Machine-learning estimates for known or invented materials (not simulated directly):

[ML-r2SCAN+rVV10 with HSE06 band edges] monolayer PbI₂ in contact with HfSiS (remark: this method failed a lab check): electron barrier = 0.48 eV
[ML-r2SCAN+rVV10 with HSE06 band edges] Ni(001) on top of MgTiO₃(0001): electron barrier = 1.66 eV